These calculated values have been blurred a little, so none is exact

{"formula": "monoclinic HfO₂", "sg": "P2₁/c, #14", "case": "substitutional Y impurity at the Hf site complexed with a substitutional Y impurity at the Hf site", "xc": "approximate HSE06", "binding energy (positive if they attract) (between neutral defects) [eV]": 0.51}